{"compound": "SrCr3In2PtO15", "space_group": "P-3m1", "method": "ML-hybrid DFT (HSE06)", "predicted energy band gap [eV]": 3.21}
{"compound": "K₂Zn₂ZrS₅", "space_group": "C2/m", "method": "ML-hybrid DFT (HSE06)", "predicted energy band gap [eV]": 1.68}
{"compound": "KCu₃S₂", "space_group": "C2/m", "method": "ML-hybrid DFT (HSE06)", "predicted energy band gap [eV]": 1.51}
{"compound": "RaAg2GeS4", "space_group": "P1", "method": "ML-hybrid DFT (HSE06)", "predicted energy band gap [eV]": 1.88}
{"compound": "Pb₃SeI₃Br₄", "space_group": "P1", "method": "ML-hybrid DFT (HSE06)", "predicted energy band gap [eV]": 2.06}
{"compound": "Sr3FeUS6", "space_group": "C2/c", "method": "ML-hybrid DFT (HSE06)", "predicted energy band gap [eV]": 2.00}
{"compound": "samarium pyrosilicate (Sm₂Si₂O₇)", "space_group": "Pmn2₁", "method": "ML-hybrid DFT (HSE06)", "remark": "4f levels left out", "predicted energy band gap [eV]": 6.51}
{"compound": "Yb₉Cd₆In₄As₂Se₆", "space_group": "R3̄m", "method": "ML-GW (G0W0 from HSE06)", "predicted energy band gap [eV]": 0.44}
{"compound": "CsNaOsCl₆", "space_group": "P312", "method": "ML-hybrid DFT (HSE06)", "predicted energy band gap [eV]": 1.62}
{"compound": "Sn₂CaSe₃", "space_group": "C2/m", "method": "ML-hybrid DFT (HSE06)", "predicted energy band gap [eV]": 0.92}
{"compound": "Ag₂BeSiTe₄", "space_group": "I4̄2m", "method": "an ML model of an optimally tuned hybrid with spin-orbit coupling", "predicted energy band gap [eV]": 0.96}
{"compound": "CsAgZn₂P₂", "space_group": "P3̄m1", "method": "ML-hybrid DFT (HSE06)", "predicted energy band gap [eV]": 0.83}